{"formula": "Ti4P3/GaSb(110) contact", "xc": "ML-DFT (r2SCAN)", "specific interface energy γ_i [J m⁻²]": 1.10}